Machine-learning estimates, not calculations

crystal; space group; case; method; remark; result
alpha-quartz SiO2; -; single H interstitial immediately neighbouring a vacancy on the Si sublattice; estimated HSE06; shallow levels aren't counted; thermodynamic -1/-2 level above the valence band 4.89 eV
HfZrO4; Pc; interstitial F atom with a single I atom replacing O as its nearest neighbour, an ordered alloy; ML-predicted HSE06; shallow levels aren't counted; +4/+2 level, VBM-referenced 0.82 eV
2H-MoS2; P63/mmc; complex of Ga in place of one Mo atom and Ta substituting for Mo; ML-estimated HSE06; shallow levels aren't counted; transition level above valence band (0/-1) 0.12 eV
monoclinic ZrO2; -; B on Zr's site next to Na on Zr's site; ML-HSE06; shallow levels aren't counted; thermodynamic -2/-4 level above the valence band 2.15 eV
alpha-quartz GeO2; P3121; La_Ge-Fe_i pair; surrogate HSE06; shallow levels aren't counted; transition level above valence band (+2/+1) 0.56 eV
tetragonal SrTiO3; I4/mcm; single H interstitial directly beside substitutional Zn on the Ti site; surrogate HSE06; shallow levels aren't counted; location of ε(+1/-1) above the valence band edge 0.73 eV
wurtzite GaN; P63mc; Li_Ga-V_Ga pair; ML-HSE06; shallow levels aren't counted; thermodynamic 0/-1 level above the valence band 1.27 eV
monoclinic HfO2; -; Na_Hf-Nb_Hf complex; surrogate HSE06; shallow levels aren't counted; transition level above valence band (0/-2) 1.38 eV
zinc-blende ZnSe; F-43m; Li on the Zn site next to Si on the Zn site; surrogate HSE06; shallow levels aren't counted; energy of the +1/-1 transition above the valence band top 2.36 eV
α-Al2O3; R-3c; Sn_Al-Na_i pair; surrogate HSE06; shallow levels aren't counted; 0/-2 level relative to the VBM 7.54 eV
wurtzite ZnO; -; Mg_Zn-F_i complex; ML-HSE06; shallow levels aren't counted; 0/-1 charge-state transition energy above the VBM 0.61 eV
beta-Ga2O3; -; complex of Si substituting for O and Y replacing a Ga atom; surrogate HSE06; shallow levels aren't counted; +1/0 charge-state transition energy above the VBM 2.66 eV